Approximate values from a learned model for known or invented materials (not first-principles results)

Ta0.78Pb0.22Ox glass
functional: ML-r2SCAN with HSE06's shift
remark: a learned potential made the glass; this method failed a lab check
index of refraction (n) for 633 nm light: 2.137

Al0.55Nb0.28Si0.11W0.06Ox glass
functional: ML-r2SCAN with HSE06's shift
remark: a learned potential made the glass; this method failed a lab check
index of refraction (n) for 633 nm light: 1.846

amorphous Te48Ga21Mg17Zn14 oxide
functional: ML-r2SCAN with HSE06's shift
remark: a learned potential made the glass; this method failed a lab check
index of refraction (n) for 633 nm light: 2.007

amorphous Si52Hf29Mg19 oxide
functional: ML-r2SCAN with HSE06's shift
remark: a learned potential made the glass; this method failed a lab check
index of refraction (n) for 633 nm light: 1.700